Estimates, from a fitted model

For each compound: ML-estimated room-temperature thermal conductivity [W/(m K)]; ML-estimated bulk modulus B [GPa]; ML-estimated shear modulus [gigapascals]; ML-estimated atomic volume [Å³/atom]
Zr0.72Ti0.28O2 [Pbcn, orthorhombic] = 3.39 159 85 11.4
Mn2B5O9Br = 5.9 155 75 10.0
VSbOs = 10.7 159 56 18.1
DyPIr [P-62m, hexagonal] = 7.2 166 67 17.6
Ti0.68Al0.32N = 28.3 269 187 9.4
AgHg2InTe4 [I-42m] = 1.05 38.3 14.6 33
Sc0.3Ti0.7B1.97 [P6/mmm, hexagonal] = 83 228 239 9.0
CeZnAs6Ir2 = 2.69 121 58 19.0